Estimates from a network trained on simulations for known or invented materials

According to ML-r2SCAN+rVV10 with HSE06 band edges, the Li2AgSb(110) (F-43m)/Bi2Te3(0001) (R-3m) interface has a barrier height for holes going from Li2AgSb to Bi2Te3 of 1.49 eV. According to an ML model of a dielectric-dependent hybrid with spin–orbit coupling, the junction between β-(Al0.25Ga0.75)2O3 and β-(Al0.625Ga0.375)2O3 grown on β-In0.25Ga1.75O3(−201) (remark: this method failed a lab check) has a barrier height for electrons going from β-Al0.5Ga1.5O3 to β-Al1.25Ga0.75O3 of 0.67 eV. At the ML-DFT (r2SCAN) level, MnRhIrAl [F-43m] shows a predicted band-gap energy of 0.00 eV. According to ML-DFT (r2SCAN), melt-quenched amorphous 63.5PbO–19.8In2O3–16.8BaO (mol%) (remark: a learned potential made the glass) has a static dielectric constant of 16.6. At the ML-r2SCAN+rVV10 level, a (213) slab of AgGa2AsTe2 [I-4m2] shows a valence band maximum below the vacuum level of 5.21 eV. At the ML-DFT (r2SCAN) level, PbAu16B15Te32 [P4/mmm] shows a predicted band-gap energy of 0.00 eV. At the ML-DFT (r2SCAN) level, a (201) slab of NiIrP [P4/nmm] shows a work function φ of 5.09 eV. At the ML-r2SCAN+rVV10 level, LiBaPb11 [C2/m] shows a shear modulus of 8.9 GPa.